Estimates for ideal, clean interfaces

Crystal & Theory & Remark & Ideal work of separation [J/m2] \\
\hline
oP₁₀-CrB₄(101) deposited on orthorhombic Sc₂S₃(001) & estimated r²SCAN+rVV10 & this method failed a lab check: work of separation & 1.25 \\
hexagonal Zn(0001) deposited on monoclinic In₂Ge₂O₇(110) & estimated r²SCAN+rVV10 & this method failed a lab check: work of separation & 0.92 \\
rutile CoF₂(101) deposited on α-Mg₃Sb₂(101̄1) & estimated r²SCAN+rVV10 & - & 0.86 \\
cubic TaC(100) deposited on hexagonal TiB₂(101̄2) & estimated r²SCAN+rVV10 & - & 3.38 \\
cubic BaNbO₃(100) deposited on rhombohedral Ni₃Se₂(101̄1) & estimated r²SCAN+rVV10 & - & 1.56 \\
cubic Ti₂C(100) deposited on cubic InAs(100) & estimated r²SCAN+rVV10 & this method failed a lab check: work of separation & 2.78 \\
L12 ThRh₃(100) deposited on perovskite KMgH₃(100) & estimated r²SCAN+rVV10 & this method failed a lab check: work of separation & 1.24 \\
α-BaCu₂S₂(100) deposited on trigonal La₂O₃(0001) & estimated r²SCAN+rVV10 & - & 1.1 \\
bcc Cs(100) deposited on rock-salt TbAs(100) & estimated r²SCAN+rVV10 & - & 0.68 \\
orthorhombic YGe(010) deposited on monoclinic Ni₃Sn₄(100) & estimated r²SCAN+rVV10 & - & 2.57 \\
hexagonal Hf(0001) deposited on orthorhombic KCuO₂(110) & estimated r²SCAN+rVV10 & this method failed a lab check: work of separation & 5.97 \\
Fm-3m Ca(110) on Im-3m Na(100) & estimated r²SCAN+rVV10 & - & 0.67 \\
P6/mmm NbAu2(10-10) on R-3c LaCuO3(11-20) & estimated r²SCAN+rVV10 & - & 4.82 \\
hexagonal NbAu₂(101̄1) deposited on cubic HfC(100) & estimated r²SCAN+rVV10 & - & 2.34 \\
C2/m HgCdO2(100) on Fm-3m PbTe(111) & estimated r²SCAN+rVV10 & - & 0.48 \\
P4/nmm ZrSiSe(001) on F-43m GaSb(110) & estimated r²SCAN+rVV10 & this method failed a lab check: work of separation & 0.24 \\
K(110)/ScB₂(101̄1) & estimated r²SCAN+rVV10 & this method has passed no lab check, and failed one on pairs that react & 0.86 \\
monoclinic NiPS₃(001) deposited on palmierite-type Ba₃V₂O₈(0001) & estimated r²SCAN+rVV10 & - & 0.39 \\
C2/m Pt3Si(10-1) on Pnma LaScO3(001) & estimated r²SCAN+rVV10 & this method failed a lab check: work of separation & 1.76 \\
B2 TiRe(100) deposited on tetragonal Hf₂Si(001) & estimated r²SCAN+rVV10 & - & 5.32 \\
cubic CaSe(100) deposited on rhombohedral TlBiS₂(101̄4) & estimated r²SCAN+rVV10 & - & 0.96 \\
rock-salt TbTe(100) deposited on tetragonal Ba₂CaWO₆(001) & estimated r²SCAN+rVV10 & this method failed a lab check: work of separation & 1.24 \\
tetragonal BiOF(001) deposited on monoclinic ZnSiO₃(110) & estimated r²SCAN+rVV10 & - & 0.65 \\
Fm-3m Au(100) on I4/mcm SrS2(001) & estimated r²SCAN+rVV10 & this method failed a lab check: work of separation & 1.41 \\